ML-r2SCAN+rVV10 with HSE06 band edges gives the cubic cesium lead fluoride (110)/rhombohedral lanthanum aluminate (10-14) heterojunction a valence band offset ΔEv (positive if lower in the substrate) of 1.1 eV.
ML-r2SCAN+rVV10 with HSE06 band edges gives C2/m SrBi2O4(100) on Fd-3m Ge(100) a valence band offset ΔEv (positive if lower in the substrate) of -2.8 eV.
ML-r2SCAN+rVV10 with HSE06 band edges gives C2/c ZnSiO3(110) on Fm-3m Li2S(110) a valence band offset ΔEv (positive if lower in the substrate) of -1.8 eV.
ML-r2SCAN+rVV10 with HSE06 band edges predicts that the mullite-type Bi2Al4O9 (100)/orthorhombic RbO (013) heterojunction, coincidence cell 3 has a valence band offset ΔEv (positive if lower in the substrate) of -1.7 eV.